Surrogate-model predictions

a hexagonal Ti2GaC (0001)/cubic PdCu3 (110) stack was studied in ML-estimated r²SCAN+rVV10, where its interfacial work of separation equals 4.2 J/m².
a rhombohedral HgIn (10-14)/rhombohedral Sb (0001) stack was studied in ML-estimated r²SCAN+rVV10, where its interfacial work of separation equals 0.6 J/m².